Properties predicted by machine learning (not first-principles results):

ML-r2SCAN+rVV10 with HSE06 band edges run on hexagonal tantalum disulfide (0001)/trigonal gallium arsenate (0001) interface, coincidence cell 3 (remark: this method failed a lab check) finished: Schottky barrier to the conduction band = 2.21 eV
ML-r2SCAN+rVV10 with HSE06 band edges run on monoclinic cobalt monogermanide (001)/α-BiTaO₄ (010) interface (remark: this method failed a lab check) finished: Schottky barrier to the conduction band = 1.64 eV
ML-r2SCAN+rVV10 with HSE06 band edges run on L12 NbIr₃ (100)/tetragonal tin(IV) fluoride (001) interface (remark: this method failed a lab check) finished: Schottky barrier to the conduction band = 0.10 eV
ML-r2SCAN+rVV10 with HSE06 band edges run on tetragonal titanium trialuminide (001)/tetragonal Ga₂AsP (112) [zincblende (110)] interface, coincidence cell 4 (remark: this method failed a lab check) finished: Schottky barrier to the conduction band = 0.99 eV
ML-r2SCAN+rVV10 with HSE06 band edges run on P63/mmc C(0001) on C2/c SrAl4O7(110) (remark: this method failed a lab check) finished: Schottky barrier to the conduction band = 3.44 eV
ML-r2SCAN+rVV10 with HSE06 band edges run on hexagonal carbon (0001)/hexagonal zinc sulfide (0001)A interface (remark: this method failed a lab check) finished: Schottky barrier to the conduction band = 0.82 eV
ML-r2SCAN+rVV10 with HSE06 band edges run on δ-NbN (100)/monoclinic zinc diarsenide (100) interface (remark: this method failed a lab check) finished: Schottky barrier to the conduction band = 0.48 eV
ML-r2SCAN+rVV10 with HSE06 band edges run on cubic TiRu (111)/tetragonal barium titanate (100) interface (remark: this method failed a lab check) finished: Schottky barrier to the conduction band = 0.23 eV